triclinic C28H28N2Ni2O14 in P1
functional: ML-r2SCAN+rVV10
mh*: 15.7 m₀

monoclinic Sr6Ni5O15 in C2
functional: ML-r2SCAN+U
mh*: 17.8 m₀

monoclinic Ti4Ta2O13 in C2/m
functional: an ML model of a calculation of effective masses (r2SCAN on HSE06's structure, without spin-orbit coupling)
average effective mass of holes: 3.4 m₀

Rb3Ba3BiAs4 in P63/mmc
functional: ML-r2SCAN+rVV10
mh*: 0.84 m₀